Surrogate-model predictions

According to ML-r2SCAN+rVV10, the scandium digermanide (010)/copper indium telluride (110) interface (remark: this method failed a lab check: work of separation) has an ideal work of separation of 1.23 J/m^2. According to ML-r2SCAN+rVV10, I4/mmm Sr3Ti2O7(001) on Pnma CaSnO3(010) has an ideal work of separation of 2.8 J/m^2. At the ML-r2SCAN+rVV10 level, the indium antimonide (100)/ruthenium diantimonide (101) interface shows an ideal work of separation of 1.45 J/m^2. According to ML-r2SCAN+rVV10, the lead (111)–Sn-terminated calcium stannate (010) interface (remark: this method failed a lab check: a work of adhesion's change between two substrates) has an ideal work of separation of 0.83 J/m^2.